Approximate values from a learned model:

Calculations on the Ba2BiSbO6 (10-11)/trigonal SiO2 (10-10) interface with ML-r2SCAN+rVV10 (remark: this method failed a lab check) yield an ideal work of separation of 2.21 J m-2.
Calculations on I4/mmm La2BiO2(103) on F-43m InSb(110) with ML-r2SCAN+rVV10 (remark: this method failed a lab check) yield an ideal work of separation of 0.65 J m-2.
With ML-r2SCAN+rVV10, we obtain for the PbF2 (111)/Nb2AlC (10-10) interface (remark: this method failed a lab check) an ideal work of separation of 1.23 J m-2.
Calculations on the hexagonal CdSe (11-20)/NiPS3 (001) interface with ML-r2SCAN+rVV10 (remark: this method failed a lab check) yield an ideal work of separation of 0.21 J m-2.
With ML-r2SCAN+rVV10, we obtain for the LaPd3 (100)/ZnCr2O4 (100) interface (remark: this method failed a lab check) an ideal work of separation of 2.70 J m-2.
Calculations on the trigonal La2O3 (0001)/Ge (110) interface with ML-r2SCAN+rVV10 (remark: this method failed a lab check) yield an ideal work of separation of 0.98 J m-2.
Calculations on P21/c LaVO4(001) on Cmcm DyCl3(021) with ML-r2SCAN+rVV10 (remark: this method failed a lab check) yield an ideal work of separation of 0.67 J m-2.
Calculations on the AgI (110)/Cu2ZnGeTe4 (001) interface with ML-r2SCAN+rVV10 (remark: this method failed a lab check) yield an ideal work of separation of 0.42 J m-2.
Calculations on the Ag (100)/BiSe2 (100) interface with ML-r2SCAN+rVV10 (remark: this method failed a lab check) yield an ideal work of separation of 1.26 J m-2.
With ML-r2SCAN+rVV10, we obtain for the BaSe (100)/CuInSe2 (101) interface, fit 2 (remark: this method failed a lab check) an ideal work of separation of 0.45 J m-2.
Calculations on the Zr2InN (0001)/CsGeI3 (11-20) interface with ML-r2SCAN+rVV10 (remark: this method failed a lab check) yield an ideal work of separation of 1.87 J m-2.
Calculations on the SrTe (100)/ThSiO4 (110) interface with ML-r2SCAN+rVV10 (remark: this method failed a lab check) yield an ideal work of separation of 0.60 J m-2.